ordered Cs₀.₅Na₀.₅Al₃O₂N₂ (space group C222) was studied in ML-r2SCAN, where its shear elastic modulus equals 69 GPa.

Within ML-r2SCAN, the Sr-Ni-Cu-Ga compound Sr₂NiCu₃Ga₄ (space group P4̄m2) is found to have a shear elastic modulus of 26.6 GPa.

MgSi₂Bi₂Mo₃O₁₇ (space group C2/c) was studied in ML-r2SCAN, where its shear elastic modulus equals 40.3 GPa.

cesium potassium palladium carbide (CsKPdC₂) (space group Cc) was studied in ML-r2SCAN, where its shear elastic modulus equals 13.1 GPa.